Surrogate-model predictions

| formula | symmetry | system | method | result |
|---|---|---|---|---|
| zircon-type ZrSiO4 | - | V_Zr defect adjacent to substitutional Br on the O site | ML-predicted HSE06 | reaction energy gain for Br_O(+1) + v_Zr(-4) → Br_O–v_Zr(-3) 3.03 eV |
| wurtzite GaN | P63mc | extra Li atom between lattice sites adjacent to the Cu_Ga substitutional defect | ML-HSE06 | neutral-state association energy 3.39 eV |